Surrogate-model predictions (not calculations)

| Crystal | Space group | Case | Method | Remark | Result |
|---|---|---|---|---|---|
| Gd3Lu4Fe2Si3C3 | P4/nmm | (001) surface | ML-r2SCAN | - | work function 2.75 eV |
| amorphous zinc tungsten germanium oxide (W/(Zn+W+Ge) = 0.19, Ge/(Zn+W+Ge) = 0.06) | - | - | ML-r2SCAN+rVV10 | a learned potential made the glass | Young's modulus 72 GPa |
| monoclinic Ca2CuRh6O12 (calcium copper rhodium oxide) | P21, no. 4 | (101)-oriented surface | ML-RPBE | - | adsorption energy of H by RPBE -0.94 eV |
| monoclinic Ba2CdO2Br2 | C2/m, no. 12 | - | ML-HSE06, on the structure from HSEsol | - | electronic permittivity in HSE06 3.51 |
| monoclinic BaUTiO6 (barium uranium titanium oxide) | P21/c, no. 14 | (102)-oriented surface | ML-LDA | - | ionization potential 6.25 eV |
| amorphous SiO2/HfO2 gate stack with 50% V–50% Zr oxide dipole layer | - | - | ML-r2SCAN | a learned potential made the glass; this method failed a lab check; the HfO2 is largely crystalline | threshold shift -0.164 V |
| junction between InAs1−xSbx (x = 0.0625) and In0.6875Ga0.3125As0.3125P0.6875 (substrate: InAs(001)) | - | - | ML-HSE06+SOC | this method failed a lab check | electron barrier from the first layer into the second 0.34 eV |
| InAl4Sb5 | Pbam | at 300 K | ML-r2SCAN+rVV10 | - | isotopically pure lattice thermal conductivity 13.6 W/(m K) |
| monoclinic Np5H10N2O2 | P21/c, no. 14 | - | ML-r2SCAN+rVV10 | - | shear modulus 51 GPa |
| cubic Th2Mo2O7 (thorium molybdenum oxide) | Fd-3m, no. 227 | - | ML-r2SCAN+U | without LO-TO splitting | top optical phonon 669 cm⁻¹ |
| ScNbWGa | F-43m | - | ML-r2SCAN, quasi-harmonic to first order | - | mean linear thermal expansion at 300 K by r2SCAN 8.6 10⁻⁶/K |
| Pbca PdSe2(001) on Fm-3m TiC(100) | - | - | ML-r2SCAN+rVV10 | this method failed a lab check | work of separation 0.70 J/m² |